Surrogate-model predictions

When P63/mmc Lu(0001) on Pm-3n V3Ge(111) is calculated with estimated r2SCAN+rVV10, the separation work is 3.68 J/m2.
When Pm-3m SrTl(111) on I4/mmm Pa(110) is calculated with estimated r2SCAN+rVV10, the separation work is 1.89 J/m2.
When Pnma NdScO3(001) on R-3m CaCN2(11-20) is calculated with estimated r2SCAN+rVV10, the separation work is 1.38 J/m2.
When Fm-3m Co2FeAl(100) on Fd-3m MgRh2O4(100) is calculated with estimated r2SCAN+rVV10 (remark: this method failed a lab check: work of separation), the separation work is 3.56 J/m2.
We ran estimated r2SCAN+rVV10 on orthorhombic CaPtO₃(010) on an orthorhombic Cu₃AsS₄(110) substrate and found that its separation work is 1.19 J/m2.
We ran estimated r2SCAN+rVV10 on cubic HoTl(110) on a tetragonal NbBO₄(110) substrate (remark: this method failed a lab check: work of separation) and found that its separation work is 1.8 J/m2.
When tetragonal TaBO₄(110) on a monoclinic ScTaO₄(010) substrate is calculated with estimated r2SCAN+rVV10, the separation work is 1.33 J/m2.
We ran estimated r2SCAN+rVV10 on cubic NdTe(100) on a tetragonal PbBrF(001) substrate (remark: this method failed a lab check: work of separation) and found that its separation work is 0.41 J/m2.
We ran estimated r2SCAN+rVV10 on hexagonal LaCu₂(0001) on a cubic PaN(111) substrate and found that its separation work is 3.15 J/m2.
We ran estimated r2SCAN+rVV10 on tetragonal Ca₄Bi₂O(001) on a trigonal AgScSe₂(101̄0) substrate and found that its separation work is 0.54 J/m2.
We ran estimated r2SCAN+rVV10 on hexagonal TaB₂(101̄1) on an orthorhombic BeO₂H₂(001) substrate (remark: this method failed a lab check: work of separation) and found that its separation work is 0.78 J/m2.
We ran estimated r2SCAN+rVV10 on cubic HfIr₃(110) on a monoclinic GdTaO₄(001) substrate (remark: this method failed a lab check: work of separation) and found that its separation work is 2.04 J/m2.